Surrogate-model predictions for real and hypothetical materials.

ML-r²SCAN+rVV10 gives amorphous 47.6SnO<sub>2</sub>–19Ta<sub>2</sub>O<sub>5</sub>–33.3ZnO (mol%) (remark: a learned potential made the glass) a Young's modulus of 109 GPa.

ML-r²SCAN+rVV10 gives amorphous Mo43Si31Ta26 oxide (remark: a learned potential made the glass) a Young's modulus of 54 GPa.

ML-r²SCAN+rVV10 gives amorphous Nb39Hf35La26 oxide (remark: a learned potential made the glass) a Young's modulus of 96 GPa.

ML-DFT (r2SCAN) predicts that Ca<sub>53</sub>Sn<sub>20</sub>B<sub>27</sub> metallic glass (remark: a learned potential made the glass; the modulus is about 15% above a fully relaxed glass's) has a Young's modulus of 34 GPa.

ML-r²SCAN+rVV10 predicts that a-C<sub>96</sub>H<sub>4</sub> (ρ = 3.156 g/cm³) (remark: a learned potential made the glass) has a Young's modulus of 713 GPa.

ML-r²SCAN+rVV10 gives a-Sn<sub>54</sub>N<sub>23</sub>B<sub>16</sub>H<sub>7</sub> (ρ = 2.429 g/cm³) (remark: a learned potential made the glass) a Young's modulus of 86 GPa.

ML-r²SCAN+rVV10 gives a-Zn<sub>17</sub>S<sub>61</sub>Te<sub>22</sub> (remark: a learned potential made the glass) a Young's modulus of 21 GPa.

ML-r²SCAN+rVV10 predicts that amorphous 48.9SiO<sub>2</sub>–13.6Ta<sub>2</sub>O<sub>5</sub>–21.6SrO–15.9TiO<sub>2</sub> (mol%) (remark: a learned potential made the glass) has a Young's modulus of 71 GPa.

ML-r²SCAN+rVV10 gives amorphous 50In<sub>2</sub>O<sub>3</sub>–28.6La<sub>2</sub>O<sub>3</sub>–21.4SrO (mol%) (remark: a learned potential made the glass) a Young's modulus of 84 GPa.

ML-r²SCAN+rVV10 gives amorphous 69.5Ta<sub>2</sub>O<sub>5</sub>-22TiO<sub>2</sub>-8.5SiO<sub>2</sub> (mol%) (remark: a learned potential made the glass) a Young's modulus of 92 GPa.

ML-r²SCAN+rVV10 gives amorphous 84.4SiO<sub>2</sub>–9.2Li<sub>2</sub>O–6.4B<sub>2</sub>O<sub>3</sub> (mol%) (remark: a learned potential made the glass) a Young's modulus of 61 GPa.

ML-r²SCAN+rVV10 predicts that amorphous Zr53Ta26P21 oxide (remark: a learned potential made the glass) has a Young's modulus of 95 GPa.

ML-DFT (r2SCAN) predicts that W<sub>54</sub>Ta<sub>37</sub>Y<sub>9</sub> metallic glass (remark: a learned potential made the glass; the modulus is about 15% above a fully relaxed glass's) has a Young's modulus of 145 GPa.

ML-r²SCAN+rVV10 gives amorphous 45.6Nb<sub>2</sub>O<sub>5</sub>–40PbO–14.4La<sub>2</sub>O<sub>3</sub> (mol%) (remark: a learned potential made the glass) a Young's modulus of 56 GPa.

ML-r²SCAN+rVV10 gives a-Ag<sub>1</sub>Se<sub>91</sub>Te<sub>8</sub> (remark: a learned potential made the glass) a Young's modulus of 13 GPa.

ML-DFT (r2SCAN) gives a-Fe<sub>60</sub>N<sub>40</sub> (remark: a learned potential made the glass; the modulus is about 15% above a fully relaxed glass's) a Young's modulus of 142 GPa.

ML-r²SCAN+rVV10 gives a-B<sub>37</sub>Ca<sub>54</sub>H<sub>9</sub> (ρ = 2.418 g/cm³) (remark: a learned potential made the glass) a Young's modulus of 45 GPa.

ML-r²SCAN+rVV10 gives amorphous 62Al<sub>2</sub>O<sub>3</sub>–38Ta<sub>2</sub>O<sub>5</sub> (mol%) (remark: a learned potential made the glass) a Young's modulus of 124 GPa.

ML-DFT (r2SCAN) gives a-Pt<sub>59</sub>P<sub>32</sub>Te<sub>9</sub> (remark: a learned potential made the glass; the modulus is about 15% above a fully relaxed glass's) a Young's modulus of 84 GPa.

ML-r²SCAN+rVV10 gives a-Al<sub>6</sub>Se<sub>46</sub>Te<sub>31</sub>Ga<sub>17</sub> (remark: a learned potential made the glass) a Young's modulus of 23 GPa.

ML-r²SCAN+rVV10 gives a-B<sub>32</sub>Si<sub>56</sub>N<sub>12</sub> (ρ = 2.796 g/cm³) (remark: a learned potential made the glass) a Young's modulus of 189 GPa.

ML-r²SCAN+rVV10 predicts that a-Ge<sub>32</sub>Sb<sub>7</sub>Te<sub>61</sub> (remark: a learned potential made the glass) has a Young's modulus of 24 GPa.

ML-DFT (r2SCAN) gives Co<sub>69</sub>B<sub>12</sub>Al<sub>19</sub> metallic glass (remark: a learned potential made the glass; the modulus is about 15% above a fully relaxed glass's) a Young's modulus of 163 GPa.

ML-r²SCAN+rVV10 gives amorphous Nb45Fe43Ca12 oxide (remark: a learned potential made the glass) a Young's modulus of 79 GPa.